Estimated by a model fitted to DFT

trigonal SiTe2 (01-11) grown on rhombohedral RbLaO2 (10-14) | surrogate r2SCAN+rVV10 (remark: this method failed a lab check: work of separation) | work of separation: 0.51 J/m²
cubic VH2 (110) grown on tetragonal Ta3B2 (100) | surrogate r2SCAN+rVV10 | work of separation: 3.9 J/m²
fcc Ag (100) grown on cubic HoTl (110) | surrogate r2SCAN+rVV10 | work of separation: 1.96 J/m²
tetragonal TaO2 (101) grown on fcc Pd (100) | surrogate r2SCAN+rVV10 | work of separation: 2.98 J/m²